Estimates, from a fitted model

Columns: ML-estimated smallest direct gap [electron volts]; ML-estimated bulk modulus [GPa]; ML-estimated microhardness [HV]; ML-estimated thermal conductivity [W/(m K)]
Hf0.5Sb0.13Br0.5O1.87: 4.2 54 530 1.75
Cs2AgBiBr1.7I4.3: 2.1 20 70 0.275
TbTeBr: 2.2 26 158 1.45
VSiTe3: 1.1 36 238 1.43
Na2Co2SeS3: 1.4 55 251 3.06
Eu3Si2Ag2Se8: 2.1 42 198 0.79
Ge0.95SeSn0.05 (Pnma): 1.1 35 129 1.38
Na2In4Ge2S7: 2.6 32 215 1.03